Machine-learning estimates, not calculations

compound	method	work of separation [J/m²]
ThS2(001)/ThSe2(001) interface	estimated r2SCAN+rVV10	1.87